Machine-learning estimates, not calculations

At the surrogate HSE06 level, a complex of a chlorine atom occupying an oxygen site and niobium in place of one aluminum atom in alpha-Al2O3 in R-3c shows a binding energy (positive if they attract) (Cl_O(-1) + Nb_Al(-1) → Cl_O–Nb_Al(-2)) of 1.81 eV. At the ML-predicted HSE06 level, a complex of Li replacing a Hf atom and Zr replacing a Hf atom in monoclinic HfO2 in P21/c shows a binding energy in the neutral charge state of 0.06 eV.